# Predictions of a model fitted to DFT for known or invented materials

We ran ML-r²SCAN+U on a neutral Sb vacancy in Ta2V3Sb3O20 in I-4 (Sb-rich) and found that its E$_{form}$ is 10.35 eV.
When copper magnesium oxide (CuMg$_2$O$_3$) in P4/nmm, No. 129 is calculated with ML-r²SCAN+U, the shear modulus G is 99 GPa.
When vacancy-mediated praseodymium self-diffusion in praseodymium yttrium oxide (PrYO$_3$) in Pnma, No. 62 (ion charge: 3, path: the easiest) is calculated with ML-HSE06 on a learned potential's paths, the barrier height for migration is 3.10 eV.
When amorphous Hf$_{11.7}$La$_{10.9}$Al$_{11.3}$Y$_{3.8}$O$_{62.3}$ is calculated with ML-r²SCAN+rVV10 (remark: a learned potential made the glass), the Young's modulus (Y) is 113 GPa.